Surrogate-model predictions

Calculations on Hf on Sn's site next to interstitial Mn in rutile SnO2 (space group P42/mnm) with ML-predicted HSE06 yield a binding energy (positive if they attract) (Hf_Sn(0) + Mn_i(+3) → Hf_Sn–Mn_i(+3)) of 0.37 eV. Calculations on Li on the Zr site neighboring F on the O site in monoclinic O2Zr (space group P21/c, monoclinic) with estimated HSE06 yield a binding energy (positive if they attract) (between neutral defects) of 4.83 eV. Calculations on Ga on Si's site next to interstitial Cr in 4H-SiC (space group P63mc) with estimated HSE06 (remark: shallow levels aren't counted) yield a transition level above valence band (0/-1) of 3.05 eV. Calculations on the Co interstitial neighboring Mg on the Hf site in monoclinic HfO2 with ML-estimated HSE06 yield a binding energy (positive if they attract) (Mg_Hf(0) + Co_i(+2) → Mg_Hf–Co_i(+2)) of 1.37 eV. With ML-estimated HSE06, we obtain for Hf on Al's site next to Te on O's site in alpha-Al2O3 (space group R-3c) a binding energy (positive if they attract) (Hf_Al(0) + Te_O(0) → Hf_Al–Te_O(0)) of 0.63 eV. Calculations on Li on the Si site neighboring Ba on the Si site in low quartz (O2Si) with ML-predicted HSE06 yield a binding energy (positive if they attract) (Ba_Si(-2) + Li_Si(-3) → Ba_Si–Li_Si(-5)) of -2.07 eV. With ML-HSE06, we obtain for Sn on the Hf site neighboring Nb on the Hf site in zircon-type HfO4Si (remark: shallow levels aren't counted) a transition level above valence band (+1/0) of 3.73 eV. With ML-estimated HSE06, we obtain for the Be interstitial neighboring a substitutional B atom in Si (remark: shallow levels aren't counted) a transition level above valence band (0/-1) of 0.96 eV. Calculations on the Cu interstitial neighboring Se on the P site in InP with ML-predicted HSE06 yield a binding energy (positive if they attract) (between neutral defects) of -0.37 eV. Calculations on As on Ga's site next to Na on Ga's site in wurtzite GaN (space group P63mc) with estimated HSE06 yield a binding energy (positive if they attract) (between neutral defects) of 5.45 eV. With ML-HSE06, we obtain for N on the O site neighboring C on the O site in monoclinic Ga2O3 (remark: shallow levels aren't counted) a transition level above valence band (+4/+3) of 0.95 eV. Calculations on Sn on the Mg site neighboring Cu on the Mg site in MgO with ML-estimated HSE06 (remark: shallow levels aren't counted) yield a transition level above valence band (+2/+1) of 2.76 eV. Calculations on Na on Ge's site next to a vacancy of Ge in rutile GeO2 (space group P42/mnm) with ML-predicted HSE06 (remark: shallow levels aren't counted) yield a transition level above valence band (-5/-6) of 2.75 eV.